Within ML-r2SCAN on a learned potential's paths, O diffusion via vacancies in cadmium orthostannate (Cd2SnO4) (Pmmn) (ion charge: -2, path: the easiest) is found to have an Em of 0.88 eV.

O_i diffusion in ZrHfO4 (I-4m2) (path: the easiest) was studied in ML-r2SCAN on a learned potential's paths, where its Em equals 1.07 eV.

Au migration by the vacancy mechanism in Au2B (I4/mcm) (path: the easiest) was studied in ML-r2SCAN on a learned potential's paths, where its Em equals 0.46 eV.

Within ML-r2SCAN on a learned potential's paths, La diffusion via vacancies in La3Co2 (P4/mbm) (path: the easiest) is found to have an Em of 0.35 eV.

Y diffusion via vacancies in yttrium pyrosilicate (Y2Si2O7) (C2/m) (ion charge: 3, path: the easiest) was studied in ML-r2SCAN on a learned potential's paths, where its Em equals 1.48 eV.

Ba diffusion via vacancies in Ba2V6O15(TeO3)2 (C2/m) (ion charge: 2, path: the easiest) was studied in ML-r2SCAN on a learned potential's paths, where its Em equals 1.94 eV.

Within ML-r2SCAN on a learned potential's paths, Al diffusion via vacancies in W3AlB3 (Cmcm) (path: the easiest) is found to have an Em of 1.36 eV.

Within ML-r2SCAN on a learned potential's paths, B migration by the vacancy mechanism in Ni2MoB2 (P4/mnc) (path: the easiest) is found to have an Em of 1.42 eV.

Within ML-HSE06 on a learned potential's paths, Cl migration by the interstitial mechanism in K3B6O10Cl (R3m) (charge: 2, path: the easiest) is found to have an Em of 0.40 eV.

Within ML-HSE06 on a learned potential's paths, Cd migration by the vacancy mechanism in CdAlPSe (R3m) (charge: 2, path: the easiest) is found to have an Em of 0.77 eV.

N migration by the vacancy mechanism in WN (P-6m2) (path: the easiest) was studied in ML-r2SCAN on a learned potential's paths, where its Em equals 1.51 eV.

Within ML-r2SCAN on a learned potential's paths, B migration by the vacancy mechanism in Ti5HgB8 (R-3m) (path: the easiest) is found to have an Em of 1.51 eV.

Within ML-r2SCAN on a learned potential's paths, Si diffusion via vacancies in Ba3Ga4Si2 (C2/m) (path: the easiest) is found to have an Em of 1.67 eV.

Cs_i diffusion in Cs2ThAt6 (Fm-3m) (path: the easiest) was studied in ML-r2SCAN+rVV10 on a learned potential's paths, where its Em equals 0.27 eV.

Co migration by the interstitial mechanism in Hf2Co12P7 (P-6) (path: the easiest) was studied in ML-r2SCAN+rVV10 on a learned potential's paths, where its Em equals 1.17 eV.

S diffusion via vacancies in Li4Sc6S11 (R-3m) (ion charge: -2, path: the easiest) was studied in ML-HSE06 on a learned potential's paths, where its Em equals 1.43 eV.

Zn_i diffusion in ZnZrN2 (Pna2_1) (ion charge: 2, path: the easiest) was studied in ML-HSE06 on a learned potential's paths, where its Em equals 0.43 eV.

Within ML-r2SCAN on a learned potential's paths, S diffusion via vacancies in ZnSc3S6 (R3) (path: the easiest) is found to have an Em of 0.75 eV.

O diffusion via vacancies in barium cuprate (BaCuO2) (Cmcm) (ion charge: -2, path: the easiest) was studied in ML-r2SCAN on a learned potential's paths, where its Em equals 1.10 eV.

Within ML-r2SCAN on a learned potential's paths, Sr diffusion via vacancies in SrGd3YSi3O13 (P6_3) (ion charge: 1, path: the easiest) is found to have an Em of 2.71 eV.

Within ML-r2SCAN+U on a learned potential's paths, O diffusion via vacancies in FeSb2O6 (P3) (ion charge: -2, path: the easiest) is found to have an Em of 1.12 eV.

Zn_i diffusion in ZnCd7Te8 (F-43m) (ion charge: 2, path: the easiest) was studied in ML-HSE06 on a learned potential's paths, where its Em equals 0.79 eV.

Within ML-r2SCAN on a learned potential's paths, Ba_i diffusion in Ba4Zr3IrO12 (P4_2/nmc) (ion charge: 2, path: the easiest) is found to have an Em of 0.76 eV.

Within ML-HSE06 on a learned potential's paths, Rb_i diffusion in Rb14CaU7Tl2O32 (I4/mmm) (ion charge: 1, path: the easiest) is found to have an Em of 0.47 eV.

Te diffusion via vacancies in zirconium tritelluride (ZrTe3) (Cmcm) (path: the easiest) was studied in ML-r2SCAN on a learned potential's paths, where its Em equals 0.92 eV.

O migration by the vacancy mechanism in Na2MoO4 (Pnma) (charge: -2, path: the easiest) was studied in ML-r2SCAN on a learned potential's paths, where its Em equals 0.61 eV.

Within ML-r2SCAN on a learned potential's paths, La diffusion via vacancies in lanthana (La2O3) (Ia-3) (ion charge: 3, path: the easiest) is found to have an Em of 2.15 eV.

Within ML-r2SCAN+U on a learned potential's paths, F diffusion via vacancies in NaFe3Al6Si6O21(YbO3)3F (R3m) (ion charge: -1, path: the easiest) is found to have an Em of 4.54 eV.

Within ML-HSE06 on a learned potential's paths, Sc migration by the interstitial mechanism in Sc2Zr8O19 (P-4m2) (charge: 2, path: the easiest) is found to have an Em of 1.46 eV.

B diffusion via vacancies in Ti3B20O6N20 (P1) (ion charge: 2, path: the easiest) was studied in ML-HSE06 on a learned potential's paths, where its Em equals 2.14 eV.

Cr diffusion via vacancies in rubidium chlorochromate (RbCrO3Cl) (P2_1/c) (ion charge: 2, path: the easiest) was studied in ML-r2SCAN on a learned potential's paths, where its Em equals 1.38 eV.

Be_i diffusion in B3 beryllium telluride (ion charge: 2, path: the easiest) was studied in ML-r2SCAN on a learned potential's paths, where its Em equals 0.30 eV.